compound, method, remark, formation energy per atom [eV atom⁻¹]
"glassy LaGeOxNy (La:Ge = 65:35, O:N = 66:34)", ML-r²SCAN, a learned potential made the glass, -2.40
glassy As20Ge14Se12Si15Te39, ML-r2SCAN+D3, a learned potential made the glass, 0.01
amorphous Sc42Al27Si18Ta13 oxide, ML-r²SCAN, a learned potential made the glass, -3.28
amorphous Fe52Si29Al14Ti5 oxide, ML-r²SCAN, a learned potential made the glass, -2.67
amorphous Ge44Ga14S16Te26, ML-r2SCAN+D3, a learned potential made the glass, -0.10
glassy As32Ge13Se55, ML-r2SCAN+D3, a learned potential made the glass, -0.07
amorphous Sb87Mg7Y6 oxynitride with 14% N, ML-r²SCAN, a learned potential made the glass, -1.66
glassy Ge23Sb14Se63, ML-r2SCAN+D3, a learned potential made the glass, -0.19
"glassy SiTaOxNy (Si:Ta = 65:35, O:N = 69:31)", ML-r²SCAN, a learned potential made the glass, -2.24
glassy Ga12Ge27Se14Si19Te28, ML-r2SCAN+D3, a learned potential made the glass, -0.06
amorphous Ge42Si15S17Te26, ML-r2SCAN+D3, a learned potential made the glass, -0.01
glassy Ge13S66Si21, ML-r2SCAN+D3, a learned potential made the glass, -0.49
glassy Si0.78La0.22O1.89, ML-r²SCAN, a learned potential made the glass, -3.09
glassy As48Ge8Se44, ML-r2SCAN+D3, a learned potential made the glass, -0.01
glassy As15Ge6Sb32Se47, ML-r2SCAN+D3, a learned potential made the glass, -0.10
amorphous Sb5Si3Te84Se8, ML-r2SCAN+D3, a learned potential made the glass, 0.08
amorphous Y52Si30Al11Tc7 oxynitride with 16% N, ML-r²SCAN, a learned potential made the glass, -3.04
glassy Si0.4La0.39Y0.21O1.7, ML-r²SCAN, a learned potential made the glass, -3.46
amorphous Si54Sr27Al12Sc7 oxide, ML-r²SCAN, a learned potential made the glass, -3.14
glassy As36S56Sb8, ML-r2SCAN+D3, a learned potential made the glass, -0.08
glassy As52Ge17S23Se8, ML-r2SCAN+D3, a learned potential made the glass, -0.02
glassy As32Ge10Sb23Se24Te11, ML-r2SCAN+D3, a learned potential made the glass, 0.01
glassy Ga12Se49Si8Te31, ML-r2SCAN+D3, a learned potential made the glass, -0.20
amorphous Si85Mg9Ti6 oxynitride with 39% N, ML-r²SCAN, a learned potential made the glass, -2.12
glassy Si0.47Mg0.39Ta0.14O1.68, ML-r²SCAN, a learned potential made the glass, -2.93
glassy Si0.67La0.27Ti0.06O1.865, ML-r²SCAN, a learned potential made the glass, -3.16
glassy Si0.65Sr0.23Ti0.12O1.77, ML-r²SCAN, a learned potential made the glass, -3.06
glassy As17Ge8Sb4Se71, ML-r2SCAN+D3, a learned potential made the glass, -0.05
glassy Si0.73Ta0.15Al0.12O2.015, ML-r²SCAN, a learned potential made the glass, -2.93
amorphous As15Ga6Ge64Se15, ML-r2SCAN+D3, a learned potential made the glass, -0.08
amorphous Al62Si32Ti6 oxide, ML-r²SCAN, a learned potential made the glass, -3.05
amorphous Ga20Sb33Ge8Te30Se9, ML-r2SCAN+D3, a learned potential made the glass, -0.13